We used a machine-learned model to estimate what the named method would give for every value below; these are not calculations or measurements. Some random noise has been added.

The ML-estimated r2SCAN number for the segregation energy (best interface site versus semiconductor bulk, negative values favour pile-up) of the Ga_Ge substitutional defect at the interface between VNi3 and Ge(110) (remark: an idealized interface) is -0.73 eV.
Evaluating the segregation energy (negative when the best interface site is more stable than a site inside the semiconductor) for a single Mg atom replacing Si at the buried interface of Ti5Si3-covered SiGe(001) (remark: an idealized interface) with ML-estimated r2SCAN gives -2.0 eV.
Note on Zn on a host lattice site sitting between the EuSi2 film and the Ge(110) surface (remark: an idealized interface): segregation energy with ML-estimated r2SCAN is -1.1 eV.
In the case of a single Nb interstitial in the interfacial region of amorphous Hf0.6Mg0.4O1.6/Si(001) (remark: an idealized interface; a learned potential made the glass), the bulk-to-interface segregation energy from ML-estimated r2SCAN is -0.1 eV.
What does ML-estimated r2SCAN give for the dopant segregation energy (positive if the dopant prefers the semiconductor interior to every interface site) of an extra Li atom between lattice sites at an interface site in the Na (bcc)/Si(001) stack (remark: an idealized interface)? -0.13 eV.
Using ML-estimated r2SCAN, we find that the bulk-to-interface segregation energy for one Cu atom in an interstitial position where Mo meets Si(110) (remark: an idealized interface) is about -1.9 eV.
Checked the ML-estimated r2SCAN best-site segregation energy for Te occupying one Si site at an interface site in the ZrB12/Si(110) stack (remark: an idealized interface) and got -0.81 eV.
